AlInAs$_2$(100) [P$\bar{4}$m2] [zincblende (110)] on a Li$_3$TaO$_4$(001) [C2/c] substrate, coincidence cell 2 was studied in ML-r2SCAN+rVV10 with HSE06 band edges, where its VBO (AlInAs$_2$ relative to Li$_3$TaO$_4$) equals 3.60 eV.
Within ML-r2SCAN+rVV10 with HSE06 band edges, a film of TaN(10$\bar{1}$0) [P$\bar{6}$2m] on Cu$_2$HgSiTe$_4$(001) [I$\bar{4}$2m] (remark: this method failed a lab check) is found to have a Schottky barrier Φ$_n$ of 0.26 eV.
NH4TlCl4 in I41/a was studied in ML-r2SCAN+rVV10, where its predicted bandgap equals 2.73 eV.
Sr$_4$LaMg$_5$O$_{15}$ in C2/m was studied in ML-HSE06 hybrid DFT, where its predicted bandgap equals 0.08 eV.